crystal  symmetry  case  functional  result
(01-11)-oriented WPt2 surface  P-3m1, #164  -  an ML model of the study of adsorption in HSE06+D4 (starting from r2SCAN's structures)  HSE06-D4 adsorption energy of CO -2.05 eV
(110)-oriented Pd6MnBa surface  Fm-3m, #225  -  ML-DFT-r2SCAN  ΔE_CO* (r2SCAN) -2.13 eV
(0001)-oriented Cu2ErLiAs2 surface  P-3m1, #164  -  ML-RPBE  RPBE ΔE_ads(*H) 0.50 eV
(0001)-oriented In3Co2 surface  P-3m1, #164  -  an ML model of the study of adsorption in HSE06+D4 (starting from r2SCAN's structures)  H adsorption energy (HSE06+D4) -0.59 eV
(111)-oriented Co3Fe surface  Pm-3m, #221  -  ML-RPBE  CO adsorption energy using the revised PBE functional of Hammer, Hansen and Nørskov -1.46 eV
(111)-oriented L12 Rh3Sc surface  -  -  an ML model of the study of adsorption in HSE06+D4 (starting from r2SCAN's structures)  HSE06-D4 adsorption energy of CO -2.69 eV
Gd3BSi  Pm-3m  (100) surface  ML-RPBE  RPBE ΔE_ads(*H) -0.83 eV
(101)-oriented Mo9Ga12Cr3Pa8As4 surface  P21/c, #14  -  an ML model of the study of adsorption in HSE06+D4 (starting from r2SCAN's structures)  S adsorption energy (HSE06+D4) -3.06 eV
CaLaCo  Cmcm  (101) surface  ML-BEEF-vdW, on RPBE's structures  S adsorption energy (BEEF-vdW) -3.16 eV
(102)-oriented ReZnBeB surface  P4/mmm, #123  -  ML-RPBE  OH adsorption energy using the revised PBE functional of Hammer, Hansen and Nørskov -0.98 eV
RbLi2Ag3As2  R-3m  (0001) surface  ML-DFT-r2SCAN  r²SCAN adsorption energy of O 0.88 eV
(110)-oriented MnNb8 surface  I4/mmm, #139  -  an ML model of the study of adsorption in HSE06+D4 (starting from r2SCAN's structures)  HSE06-D4 adsorption energy of CO -3.04 eV
(221)-oriented Bi2Y16P6Se7S surface  P4/mbm, #127  -  ML-RPBE  CO adsorption energy using the revised PBE functional of Hammer, Hansen and Nørskov -0.74 eV
(001)-oriented Ta5B2As surface  I4/mcm, #140  -  an ML model of the study of adsorption in HSE06 (starting from r2SCAN's structures)  H adsorption energy (HSE06) -1.35 eV
LaY2Si4  Immm  (103) surface  ML-DFT-r2SCAN  r²SCAN adsorption energy of H -0.34 eV
(2-1-11)-oriented ZnTi6 surface  P-31m, #162  -  ML-DFT-r2SCAN  r²SCAN adsorption energy of Cl -3.06 eV